amorphous Hf74Ni26 oxynitride with 47% N / ML-r²SCAN+rVV10 (remark: a learned potential made the glass) / Young's modulus: 154 GPa
amorphous Al33Bi28Si22Hf17 oxide / ML-r²SCAN+rVV10 (remark: a learned potential made the glass) / Young's modulus: 86 GPa
Fe0.65B0.26N0.09 glass / ML-r2SCAN meta-GGA (remark: a learned potential made the glass; the modulus is about 15% above a fully relaxed glass's) / Young's modulus: 197 GPa
Mo0.58Fe0.22Sr0.16W0.04 glass / ML-r2SCAN meta-GGA (remark: a learned potential made the glass; the modulus is about 15% above a fully relaxed glass's) / Young's modulus: 74 GPa